Machine-learning estimates, not calculations

HoHg(111)/Ti₂AlC(0001) by surrogate r2SCAN+rVV10 → ideal work of separation 3.01 J m⁻²
Pmmn Cu3Al(001) on Pbam Ca2SnO4(111) by surrogate r2SCAN+rVV10 (remark: this method failed a lab check: work of separation) → ideal work of separation 1.77 J m⁻²
ditantalum nitride (0001)/SrGeTeO₆(0001) by surrogate r2SCAN+rVV10 (remark: this method failed a lab check: work of separation) → ideal work of separation 0.6 J m⁻²
dinickel silicide (101)/sodium azide (011̄2) by surrogate r2SCAN+rVV10 (remark: this method failed a lab check: work of separation) → ideal work of separation 0.62 J m⁻²
potassium sulfate (100)/lutetium phosphate (110) by surrogate r2SCAN+rVV10 → ideal work of separation 0.62 J m⁻²
Fm-3m TiN(100) on P-6m2 WC(10-10) by surrogate r2SCAN+rVV10 → ideal work of separation 2.12 J m⁻²
PrHg(110)/scandium monogermanide (001) by surrogate r2SCAN+rVV10 → ideal work of separation 1.72 J m⁻²
chromium tetraboride (001)/TlAgTe(100) by surrogate r2SCAN+rVV10 (remark: this method failed a lab check: work of separation) → ideal work of separation 1.3 J m⁻²
Fm-3m TiN(100) on I4/mmm TaNi2(001) by surrogate r2SCAN+rVV10 → ideal work of separation 3.95 J m⁻²
cubic hafnium oxide (111)/6H silicon carbide (0001)B by surrogate r2SCAN+rVV10 → ideal work of separation 2.35 J m⁻²
triiron aluminide (100)/calcium zirconate (010) by surrogate r2SCAN+rVV10 (remark: this method failed a lab check: work of separation) → ideal work of separation 1.83 J m⁻²
tetragonal yttrium disilicide (101)/platinum(II) sulfide (101) by surrogate r2SCAN+rVV10 (remark: this method failed a lab check: work of separation) → ideal work of separation 2.14 J m⁻²
silver(001)/rock salt-structured zirconium nitride (110) interface by surrogate r2SCAN+rVV10 (remark: this method has passed no lab check, and failed one on pairs that react) → ideal work of separation 2.11 J m⁻²
barium(110)/ζ-Fe2N-structured ditungsten carbide (101) interface by surrogate r2SCAN+rVV10 (remark: this method has passed no lab check, and failed one on pairs that react) → ideal work of separation 2.19 J m⁻²
V₃Ge(110)/cobalt monoboride (210) by surrogate r2SCAN+rVV10 → ideal work of separation 5.18 J m⁻²
Pd₃Sn(110)/rhodium silicide (110) by surrogate r2SCAN+rVV10 → ideal work of separation 3.17 J m⁻²
Sb₂Te(0001)/yttrium hexaboride (111) by surrogate r2SCAN+rVV10 → ideal work of separation 0.54 J m⁻²
lanthanum monoselenide (100)/CuPN₂(101) by surrogate r2SCAN+rVV10 (remark: this method failed a lab check: work of separation) → ideal work of separation 2.93 J m⁻²
Ru₂Si(001)/potassium(110) by surrogate r2SCAN+rVV10 → ideal work of separation 1.38 J m⁻²
P6/mmm NbAu2(10-10) on Im-3m Ta(111) by surrogate r2SCAN+rVV10 → ideal work of separation 5.16 J m⁻²
Zr₃O(0001)/silver cobalt oxide (0001) by surrogate r2SCAN+rVV10 (remark: this method failed a lab check: work of separation) → ideal work of separation 2.94 J m⁻²
barium stannate (110)/KNdS₂(101̄4) by surrogate r2SCAN+rVV10 → ideal work of separation 1 J m⁻²
cobalt aluminate (110)/beryllium telluride (110) by surrogate r2SCAN+rVV10 → ideal work of separation 1.62 J m⁻²
I41md TaAs(103) on P63/mmc La(0001) by surrogate r2SCAN+rVV10 → ideal work of separation 2.59 J m⁻²
chrome carbide (001)/iron rhodium (110) by surrogate r2SCAN+rVV10 → ideal work of separation 4.65 J m⁻²
platinum(111)/C49-structured hafnium disilicide (111) interface by surrogate r2SCAN+rVV10 (remark: this method has passed no lab check, and failed one on pairs that react) → ideal work of separation 4.52 J m⁻²
Fd-3m ZrMo2(111) on I4/mmm TiAl3(101) by surrogate r2SCAN+rVV10 → ideal work of separation 4.35 J m⁻²
BaAg₅(0001)/potassium telluride (111) by surrogate r2SCAN+rVV10 (remark: this method failed a lab check: work of separation) → ideal work of separation 0.56 J m⁻²
hafnium(101̄1)/beryllium(101̄0) by surrogate r2SCAN+rVV10 → ideal work of separation 3.78 J m⁻²
Fm-3m SnF3(110) on P21/m HfS3(001) by surrogate r2SCAN+rVV10 → ideal work of separation 0.13 J m⁻²
palladium(110)/CuMnAs(001) by surrogate r2SCAN+rVV10 → ideal work of separation 3.93 J m⁻²
tetrapalladium sulfide (110)/MnIr(112) by surrogate r2SCAN+rVV10 → ideal work of separation 3.88 J m⁻²